Within ML-r2SCAN+rVV10, silicon magnesium aluminum oxide glass (Mg/(Si+Mg+Al) = 0.2, Al/(Si+Mg+Al) = 0.16) (remark: a learned potential made the glass) is found to have an average cation coordination of 4.18.
amorphous Si46Sn35Zn13Ga6 oxide was studied in ML-r2SCAN+rVV10 (remark: a learned potential made the glass), where its average cation coordination equals 4.62.